ML-DFT (r2SCAN) predicts that intermetallic Zr<sub>4</sub>AlIr<sub>2</sub> (P6<sub>3</sub>/mmc, No. 194) has a shear modulus of elasticity of 45 GPa.
ML-DFT (r2SCAN) predicts that HgWS2 (P-6m2) has a static dielectric constant of 14.
ML-DFT (r2SCAN) gives intermetallic LaCu<sub>2</sub>Au (Cmcm, No. 63) a bulk resistivity at room temperature of 34 uOhm cm.
ML-r2SCAN+rVV10 gives ML MoSi<sub>2</sub>N<sub>4</sub> supported on TaN (100) an energy per unit area to separate the interface into unrelaxed slabs of 0.9 J m⁻².